These calculated values have been blurred a little, so none is exact

{"formula": "ZnO", "case": "(S_O + Li_Zn) complex", "xc": "approximate DFT-HSE06", "remark": "Li_Zn–S_O(+3) has rearranged away from the named sites; Li_Zn–S_O(+3) may not be converged; a level of Li_Zn(0) may be missing; Li_Zn probably holds its hole too weakly here; the host may rearrange around S_O(+2)", "binding energy for (Li_Zn–S_O)³⁺ formed from Li_Zn⁰ + S_O²⁺ + h⁺ (positive means attraction) [eV]": 3.17}
{"formula": "monoclinic HfO2", "sg": "P21/c", "case": "N on O's site next to Nb on Hf's site", "xc": "approximate DFT-HSE06", "binding energy for (N_O–Nb_Hf)³⁺ formed from N_O²⁺ + Nb_Hf⁺ (positive means attraction) [eV]": -0.31}
{"formula": "GaAs", "case": "(Vac_As + Mg_Ga) complex", "xc": "approximate DFT-HSE06", "remark": "v_As can rearrange into a lower defect", "binding energy for (Mg_Ga–Vac_As)⁰ formed from Mg_Ga⁻ + Vac_As⁺ (positive means attraction) [eV]": 1.04}
{"formula": "bixbyite Y2O3", "case": "(Zr_Y + Zr_Y) complex", "xc": "approximate DFT-HSE06", "binding energy for Fermi level at the host's own trapped hole's level (positive means attraction) [eV]": -0.23}
{"formula": "GaN", "case": "(F_i + Ca_Ga) complex", "xc": "approximate DFT-HSE06", "remark": "Ca_Ga–F_i can rearrange into a lower defect; F_i can rearrange into a lower defect", "binding energy for (Ca_Ga–F_i)²⁻ formed from Ca_Ga⁻ + F_i⁻ (positive means attraction) [eV]": 0.23}
{"formula": "4H-SiC", "sg": "P63mc", "case": "Si on C's site next to a vacancy of C", "xc": "approximate DFT-HSE06", "remark": "Si_C–v_C can rearrange into a lower defect", "binding energy for (Si_C–Vac_C)⁻ formed from Si_C⁰ + Vac_C⁻ (positive means attraction) [eV]": 1.48}
{"formula": "Si", "case": "(Ga_Si + Al_Si) complex", "xc": "approximate DFT-HSE06", "binding energy for (Al_Si–Ga_Si)⁻ formed from Al_Si⁻ + Ga_Si⁻ + h⁺ (positive means attraction) [eV]": 0.51}
{"formula": "beta-Ga2O3", "sg": "C2/m", "case": "(Zr_Ga + N_O) complex", "xc": "approximate DFT-HSE06", "remark": "N_O–Zr_Ga(+5) may not be converged; the host may rearrange around N_O–Zr_Ga(+5)", "binding energy for (N_O–Zr_Ga)⁵⁺ formed from N_O⁴⁺ + Zr_Ga⁺ (positive means attraction) [eV]": -2.48}
{"formula": "m-ZrO2", "case": "(Sr_Zr + Sr_Zr) complex", "xc": "approximate DFT-HSE06", "remark": "the host may rearrange around Sr_Zr–Sr_Zr(0); the host may rearrange around Sr_Zr(0)", "binding energy for neutral defects (positive means attraction) [eV]": 0.51}
{"formula": "cubic Sc2O3", "case": "(Zr_Sc + Al_Sc) complex", "xc": "approximate DFT-HSE06", "binding energy for (Al_Sc–Zr_Sc)⁰ formed from Al_Sc⁰ + Zr_Sc⁰ (positive means attraction) [eV]": 0.09}
{"formula": "HfZrO4", "sg": "Pc", "case": "W on Hf's site next to a vacancy of Hf, an ordered alloy", "xc": "approximate DFT-HSE06", "remark": "W_Hf–v_Hf can rearrange into a lower defect; v_Hf can rearrange into a lower defect; a level of W_Hf–v_Hf may be missing", "binding energy for EF = Ev + Eg/2 (positive means attraction) [eV]": 1.81}
{"formula": "AlN", "case": "(Zn_Al + Ge_Al) complex", "xc": "approximate DFT-HSE06", "binding energy for neutral defects (positive means attraction) [eV]": 5.06}